Approximate values from a learned model for real and hypothetical materials (not simulated directly).

- monoclinic Ba2Co3F10 in C2/m: ML-r²SCAN+U distance to the next valence band of its spin 0.007 eV